Machine-learning estimates, not calculations

Formula & System & Functional & Remark & Transition level above valence band (+2/+1) [eV] \\
\hline
monoclinic hafnium(IV) oxide & W-Na pair (W$_{\mathrm{Hf}}$–Na$_{\mathrm{i}}$) & ML-DFT-HSE06 & shallow levels aren't counted & 3.27 \\